A fitted model's guesses for real and hypothetical materials (not simulated directly):

[ML-r2SCAN+rVV10] a-Ge36As9Te23S32 (at.%) (remark: a learned potential made the glass): Young's modulus = 25 GPa
[ML-r2SCAN+rVV10] a-(Nb2O5)0.65(Al2O3)0.35 (remark: a learned potential made the glass): Young's modulus = 84 GPa
[ML-r2SCAN+rVV10] amorphous Ta76Zr18Ti6 oxide (remark: a learned potential made the glass): Young's modulus = 98 GPa
[ML-DFT-r2SCAN] amorphous Zr69Mo25Hf6 alloy (at.%) (remark: a learned potential made the glass; the modulus is about 15% above a fully relaxed glass's): Young's modulus = 73 GPa
[ML-r2SCAN+rVV10] a-Ge14Sb9Se77 (at.%) (remark: a learned potential made the glass): Young's modulus = 14 GPa
[ML-r2SCAN+rVV10] a-(ZnO)0.59(HfO2)0.41 (remark: a learned potential made the glass): Young's modulus = 112 GPa
[ML-r2SCAN+rVV10] a-Si0.86Y0.14O1.428N0.335 (remark: a learned potential made the glass): Young's modulus = 97 GPa
[ML-r2SCAN+rVV10] amorphous Hf66Pb34 oxide (remark: a learned potential made the glass): Young's modulus = 81 GPa
[ML-r2SCAN+rVV10] amorphous Cr55Hf31Ta14 oxide (remark: a learned potential made the glass): Young's modulus = 70 GPa
[ML-r2SCAN+rVV10] a-Ca24Te30Se46 (at.%) (remark: a learned potential made the glass): Young's modulus = 25 GPa
[ML-r2SCAN+rVV10] a-(TiO2)0.59(TeO2)0.41 (remark: a learned potential made the glass): Young's modulus = 73 GPa
[ML-r2SCAN+rVV10] amorphous As29Sb9Te62 (remark: a learned potential made the glass): Young's modulus = 20 GPa
[ML-r2SCAN+rVV10] a-(SiO2)0.62(PbO)0.38 (remark: a learned potential made the glass): Young's modulus = 44 GPa
[ML-r2SCAN+rVV10] a-Hf0.49Mg0.3Si0.12Zr0.09O0.68N0.68 (remark: a learned potential made the glass): Young's modulus = 151 GPa
[ML-r2SCAN+rVV10] amorphous Si22In15As9S54 (remark: a learned potential made the glass): Young's modulus = 23 GPa
[ML-r2SCAN+rVV10] a-(Al2O3)0.316(HfO2)0.408(SiO2)0.276 (remark: a learned potential made the glass): Young's modulus = 128 GPa
[ML-r2SCAN+rVV10] a-Hf0.78Al0.22O1.351N0.359 (remark: a learned potential made the glass): Young's modulus = 161 GPa
[ML-r2SCAN+rVV10] a-(SiO2)0.688(SrO)0.254(B2O3)0.058 (remark: a learned potential made the glass): Young's modulus = 57 GPa
[ML-DFT-r2SCAN] amorphous Ti51Ni49 alloy (at.%) (remark: a learned potential made the glass; the modulus is about 15% above a fully relaxed glass's): Young's modulus = 106 GPa
[ML-r2SCAN+rVV10] a-(SiO2)0.551(Ta2O5)0.275(Bi2O3)0.174 (remark: a learned potential made the glass): Young's modulus = 67 GPa
[ML-r2SCAN+rVV10] a-Ge11Si6Sb32Se51 (at.%) (remark: a learned potential made the glass): Young's modulus = 21 GPa
[ML-r2SCAN+rVV10] a-(SiO2)0.45(ZnO)0.37(SnO2)0.18 (remark: a learned potential made the glass): Young's modulus = 82 GPa
[ML-r2SCAN+rVV10] a-Ga11As23Sb28Se38 (at.%) (remark: a learned potential made the glass): Young's modulus = 28 GPa
[ML-DFT-r2SCAN] a-Ni47B45P8 (at.%) (remark: a learned potential made the glass; the modulus is about 15% above a fully relaxed glass's): Young's modulus = 172 GPa
[ML-r2SCAN+rVV10] a-Hf0.46Lu0.43Y0.11O1.413N0.211 (remark: a learned potential made the glass): Young's modulus = 132 GPa
[ML-r2SCAN+rVV10] amorphous Co93Si4B3 alloy (at.%, density 3.424 g/cm³) (remark: a learned potential made the glass): Young's modulus = 337 GPa
[ML-r2SCAN+rVV10] a-(Nb2O5)0.493(MgO)0.373(GeO2)0.134 (remark: a learned potential made the glass): Young's modulus = 81 GPa
[ML-r2SCAN+rVV10] a-Ge35Sb12Se22S31 (at.%) (remark: a learned potential made the glass): Young's modulus = 27 GPa
[ML-r2SCAN+rVV10] amorphous Al52Ta29Hf19 oxide (remark: a learned potential made the glass): Young's modulus = 133 GPa
[ML-r2SCAN+rVV10] a-(SiO2)0.617(ZrO2)0.223(K2O)0.064(BaO)0.096 (remark: a learned potential made the glass): Young's modulus = 60 GPa
[ML-r2SCAN+rVV10] a-(SiO2)0.889(Al2O3)0.061(Y2O3)0.05 (remark: a learned potential made the glass): Young's modulus = 71 GPa
[ML-DFT-r2SCAN] amorphous Co75W12B13 alloy (at.%) (remark: a learned potential made the glass; the modulus is about 15% above a fully relaxed glass's): Young's modulus = 181 GPa